Machine-learning estimates, not calculations

Compound; Method; Remark; Work of separation (WoS) [J/m2]
film of ZrS2(0001) on SiC(111)B [F-43m]; estimated r²SCAN+rVV10; -; 0.84
Fm-3m NbN(100) on P6/mmm LaZn5(11-21); estimated r²SCAN+rVV10; -; 1.72
P6/mmm La10Si8O3(10-10) on P63/mmc Re(10-10); estimated r²SCAN+rVV10; -; 3.51
Pm-3m VTc(111) on F-43m ZnTe(111)B; estimated r²SCAN+rVV10; this method failed a lab check: work of separation; 2.5